# Machine-learning estimates for known or invented materials (not simulated directly)

ML-r²SCAN+rVV10 with HSE06 band edges predicts that F-43m ZnS(110) on Fd-3m Si(111), fit 2 has a valence band discontinuity ΔEv (positive if higher in ZnS) of -1.82 eV.